Estimates for ideal, clean interfaces

ML-r²SCAN+rVV10 gives Pm-3m SrMg(111) on Fm-3m Pt(111) a work per unit area to separate the interface into two free surfaces of 3.56 J/m².
ML-r²SCAN+rVV10 gives a CuZn(110) coating on cuprite-type cuprous oxide (111) (remark: this method failed a lab check: a work of adhesion's change between two substrates) a reversible work per unit area to separate the interface into two free surfaces of 1.93 J/m².